Neural-network predictions for real and hypothetical materials:

* Zn2SbN3 (Fmmm): ML-r2SCAN refr. index 2.82
* RhGaLa2O6 (R-3, No. 148): ML-r2SCAN, of the electrons alone, at long wavelengths refr. index 2.43
* HgLaSbO (P4/nmm, No. 129): ML-HSE06 refr. index 3.46
* CoH10C11N5 (P21): ML-HSE06 refr. index 1.651
* SrSn2O5 (Cmcm): ML-r2SCAN refr. index 1.91
* Mo12TiGd12Ba4S33O6 (P1, No. 1): ML-PBEsol+U, on the structure from r2SCAN, of the electrons alone, at long wavelengths refr. index 3.17
* CdCs3Cl5 (Cc, No. 9): ML-r2SCAN and r2SCAN+rVV10 refr. index 1.615
* MgCaO4 (Pnma, No. 62): ML-HSE06 refr. index 1.70
* Li5NiO12 (P-1, No. 2): ML-HSE06 refr. index 1.85
* AgZnVO4 (I-4): ML-r2SCAN refr. index 1.98
* Sn9PbO20 (Cm, No. 8): ML-HSE06 refr. index 2.02
* Rb2CsYF6 (Fm-3m): ML-HSE06 refr. index 1.388
* SnSiVO6 (P21, No. 4): ML-HSE06 refr. index 2.08
* La3Hf2B2MoO13 (R-3, No. 148): ML-HSE06 refr. index 2.03
* gadolinium oxychloride (P4/nmm, No. 129): ML-r2SCAN and HSE06 refr. index 1.98
* Cu3TlSc3RbTe7 (I41/amd, No. 141): ML-r2SCAN and r2SCAN+rVV10 refr. index 3.48
* AuCsSe (Cmcm, No. 63): ML-HSE06 refr. index 2.09
* AlBeLi3Si2O8 (P21212, No. 18): ML-r2SCAN refr. index 1.590
* sodium uranate(V) (Pnma, No. 62): ML-HSE06 refr. index 2.01
* Nb2O4F (Cc, No. 9): ML-HSE06 refr. index 2.36
* barium thiocyanate (C2/c, No. 15): ML-HSE06 refr. index 1.75
* Tl3SbO4 (P63, No. 173): ML-HSE06 refr. index 2.13
* MnAg2SiSe4 (Pmn21, No. 31): ML-r2SCAN and r2SCAN+rVV10 refr. index 2.60
* AgLi2H2F8 (C2/m, No. 12): ML-r2SCAN+U and HSE06 refr. index 1.587
* HfLi4S4 (Pnma, No. 62): ML-HSE06 refr. index 1.96
* ZnRa2Si2O7 (P-421m, No. 113): ML-r2SCAN0, of the electrons alone, at long wavelengths refr. index 1.68
* CoAl3O6 (Pc, No. 7): ML-HSE06 refr. index 1.98
* AlMnLa3S7 (P63, No. 173): ML-r2SCAN and HSE06 refr. index 2.48
* calcium peroxide (Pbca, No. 61): ML-r2SCAN and HSE06 refr. index 1.74
* barium metavanadate (Pnma, No. 62): ML-HSE06, of the electrons alone, at long wavelengths refr. index 2.04
* MoNa2O3 (P21/c, No. 14): ML-HSE06 refr. index 2.17